Machine-learning estimates, not calculations

Task: estimate the surrogate r²SCAN+rVV10 result for a film of CsCl-type LiTl (110) on L10 NbIr (110).
Answer: work of separation W$_{sep}$ 2.41 J/m^2

Task: estimate the surrogate r²SCAN+rVV10 result for a film of cuprite Cu$_2$O (110) on cubic RbBr (110).
Answer: work of separation W$_{sep}$ 0.75 J/m^2

Q: What does surrogate r²SCAN+rVV10 give for a film of fcc Ag (111) on hexagonal TaSi$_2$ (10-11)?
A: The work of separation W$_{sep}$ is 2.25 J/m^2.

Q: What does surrogate r²SCAN+rVV10 give for a film of cubic LaNi$_2$ (100) on orthorhombic MoP$_2$ (010)?
A: The work of separation W$_{sep}$ is 3.19 J/m^2.